| formula | symmetry | case | theory | work function [eV] |
|---|---|---|---|---|
| SrMg3(211) slab | Pm-3m, No. 221 | - | ML-r²SCAN | 2.97 |
| H5Mo2 | R-3m | (02-21) surface | ML-r²SCAN | 4.49 |